Estimated by a model fitted to DFT

Compound & System & Functional & Remark & ε(+2/+1) − E$_v$ [eV] \\
\hline
wurtzite gallium mononitride & antimony atom occupying a gallium lattice site complexed with a germanium atom occupying a gallium lattice site & ML-DFT-HSE06 & shallow levels aren't counted & 3 \\